Estimates, from a fitted model

For comparison, Mn₀.₀₅₇₅Cd₁.₀₉₂₅Sn₀.₁₅In₁.₇O₄ has an ML-estimated effective electron mass of 0.361 m₀.